Surrogate-model predictions

Q: What does ML-HSE06 give for a K-on-C substitution paired with the Fe interstitial in beta-SiC?
A: The association energy (> 0 is attractive) for ($\mathrm{K_{C}}$–$\mathrm{Fe_{i}}$)$^{0}$ from $\mathrm{K_{C}}^{-}$ + $\mathrm{Fe_{i}}^{+}$ is 1.58 eV.

Q: What does estimated HSE06 give for a Fe-on-Hf substitution paired with a Se-on-O substitution in ferroelectric orthorhombic HfO$_{2}$?
A: The association energy (> 0 is attractive) for neutral pair from neutral constituents is 1.49 eV.